Surrogate-model predictions

| Compound | Space group | Case | Theory | Remark | Result |
|---|---|---|---|---|---|
| polar orthorhombic HfO2 | Pca21 | interstitial W (W_i) diffusion, net charge 0 | ML-estimated r²SCAN | - | migration barrier 2.31 eV |
| θ-Al2O3 | C2/m | Mn-K pair (Mn_i–K_i) | ML-estimated HSE | shallow levels aren't counted | donor ionization energy (+/0) 0.98 eV |
| baddeleyite (ZrO2) | - | W-Al pair (W_Zr–Al_Zr) | ML-predicted HSE | shallow levels aren't counted | (−/2−) charge transition level above the VBM 4.97 eV |
| α-quartz SiO2 | - | F-Sb pair (F_i–Sb_Si) | ML-estimated HSE | - | complex binding energy for Sb_Si^- + F_i^- → (Sb_Si-F_i)^2- (energy released on pairing) -0.18 eV |
| 4H-SiC | P63mc | Cl-Bi pair (Cl_C–Bi_Si) | ML-HSE | - | complex binding energy for Fermi level at the conduction band minimum (energy released on pairing) 1.01 eV |
| beta-Ga2O3 | C2/m | Be on Ga's site next to Sc on Ga's site | ML-predicted HSE | shallow levels aren't counted | acceptor ionization energy (0/−) 1.17 eV |